Surrogate-model predictions

With ML-predicted r²SCAN+rVV10, we obtain for P6/mmm YCo5(10-10) on Cmcm NbB(001) a work of separation of 4.99 J m-2.